Estimates for ideal, clean interfaces

| Compound | Theory | Remark | Result |
|---|---|---|---|
| P42/mnm SnO2(110) on Pnma GeS(100) | estimated r2SCAN+rVV10 | - | work of separation (WoS) 0.65 J/m^2 |
| face-centered cubic Ag(111) on top of D03 Fe3Al(111) | estimated r2SCAN+rVV10 | - | work of separation (WoS) 2.53 J/m^2 |
| cubic ThN(111) on top of cubic Laves phase ScNi2(111) | estimated r2SCAN+rVV10 | - | work of separation (WoS) 3.9 J/m^2 |
| P-3m1 Mg3Sb2(0001) on P21 Te2O5(100) | estimated r2SCAN+rVV10 | - | work of separation (WoS) 2.95 J/m^2 |
| cubic ScPd3(100) on top of chalcopyrite CaGeN2(001) | estimated r2SCAN+rVV10 | this method failed a lab check: work of separation | work of separation (WoS) 2.89 J/m^2 |
| F-43m BeS(111)B on P63/mmc WSe2(0001) | estimated r2SCAN+rVV10 | - | work of separation (WoS) 0.52 J/m^2 |
| hexagonal YB2(11-20) on top of monoclinic CoGe(001) | estimated r2SCAN+rVV10 | - | work of separation (WoS) 4.28 J/m^2 |
| R-3m LiPb(11-20) on Fm-3m TbAs(100) | estimated r2SCAN+rVV10 | - | work of separation (WoS) 0.88 J/m^2 |
| tetragonal BaMoO4(112) on top of orthorhombic Ag2BaSnS4(100) | estimated r2SCAN+rVV10 | - | work of separation (WoS) 0.76 J/m^2 |
| Pm-3n W(100) on P-3m1 Nd2O3(01-11) | estimated r2SCAN+rVV10 | this method failed a lab check: work of separation | work of separation (WoS) 2.11 J/m^2 |
| orthorhombic RuGa2(001) on top of orthorhombic SrCaGe(001) | estimated r2SCAN+rVV10 | - | work of separation (WoS) 1.83 J/m^2 |
| Ag(111)/C-ended ζ-Fe2N-structured W2C(110) stack | estimated r2SCAN+rVV10 | this method has passed no lab check, and failed one on pairs that react | interfacial cleavage energy 2.14 J/m^2 |
| Pm-3m YPd3(110) on Cmcm Zr3AlN(001) | estimated r2SCAN+rVV10 | - | work of separation (WoS) 3.87 J/m^2 |
| orthorhombic Ca2Si(001) on top of orthorhombic Sr2SnS4(010) | estimated r2SCAN+rVV10 | - | work of separation (WoS) 1.48 J/m^2 |
| orthorhombic Pd3B(001) on top of hexagonal Re(10-11) | estimated r2SCAN+rVV10 | - | work of separation (WoS) 4.6 J/m^2 |
| orthorhombic BaPd(010) on top of monoclinic Al2O3(100) | estimated r2SCAN+rVV10 | this method failed a lab check: work of separation | work of separation (WoS) 0.47 J/m^2 |
| orthorhombic SrCaSn(001) on top of orthorhombic CaTiO3(010) | estimated r2SCAN+rVV10 | - | work of separation (WoS) 1.36 J/m^2 |
| L12 NbRh3(100) on top of pyrite CoS2(100) | estimated r2SCAN+rVV10 | - | work of separation (WoS) 3.37 J/m^2 |
| tetragonal YSi2(103) on top of L12 HfIr3(100) | estimated r2SCAN+rVV10 | - | work of separation (WoS) 5.95 J/m^2 |
| tetragonal Nb5Se4(110) on top of face-centered cubic Ni(100) | estimated r2SCAN+rVV10 | - | work of separation (WoS) 2.51 J/m^2 |
| P63/mmc ZrNi3(10-10) on P63/mmc Hf2S(10-10) | estimated r2SCAN+rVV10 | - | work of separation (WoS) 3.43 J/m^2 |
| Pd(111)/rhenium diboride-structured ReB2(11−20) stack | estimated r2SCAN+rVV10 | this method has passed no lab check, and failed one on pairs that react | interfacial cleavage energy 4.6 J/m^2 |
| monoclinic ZrSe3(001) on top of zinc-blende ZnTe(110) | estimated r2SCAN+rVV10 | - | work of separation (WoS) 0.21 J/m^2 |
| hexagonal Pd2Ge(11-21) on top of Cu3Au-type PaIr3(111) | estimated r2SCAN+rVV10 | - | work of separation (WoS) 3.48 J/m^2 |
| orthorhombic V3B4(001) on top of orthorhombic LaRh(010) | estimated r2SCAN+rVV10 | - | work of separation (WoS) 2.84 J/m^2 |
| cubic NaCl(100) on top of orthorhombic BaMgF4(010) | estimated r2SCAN+rVV10 | - | work of separation (WoS) 0.56 J/m^2 |
| D03 Fe3Al(100) on top of tetragonal Sr3Ti2O7(001) | estimated r2SCAN+rVV10 | this method failed a lab check: work of separation | work of separation (WoS) 1.51 J/m^2 |
| Im-3m Li(110) on P63/mmc Co(10-10) | estimated r2SCAN+rVV10 | - | work of separation (WoS) 2.35 J/m^2 |
| CoAl(110) on YVO4(110) (zircon structure) | estimated r2SCAN+rVV10 | this method failed a lab check: a work of adhesion's change between two substrates | interfacial cleavage energy 1.17 J/m^2 |
| cubic RuAl(110) on top of cubic CdSe(110) | estimated r2SCAN+rVV10 | this method failed a lab check: work of separation | work of separation (WoS) 1.76 J/m^2 |
| Cu(111) on CaZrO3(001) (orthorhombic perovskite structure) | estimated r2SCAN+rVV10 | this method failed a lab check: a work of adhesion's change between two substrates | interfacial cleavage energy 1.1 J/m^2 |
| tetragonal CoPt(001) on top of perovskite KMgH3(100) | estimated r2SCAN+rVV10 | this method failed a lab check: work of separation | work of separation (WoS) 0.88 J/m^2 |